Rough figures, taken from calculations and perturbed at random

approximate HSE predicts that the Ca_Hf–C_O complex in baddeleyite-type hafnium oxide (remark: the host may rearrange around C_O–Ca_Hf(+1)) has a transition level ε(+1/+2) measured from the VBM of 3.57 eV.